Rough figures, taken from calculations and perturbed at random

According to approximate HSE06, interstitially diffusing Ge in charge state 0 in 3C-SiC has a kinetic barrier to long-range diffusion (in all three dimensions) of 1.77 eV.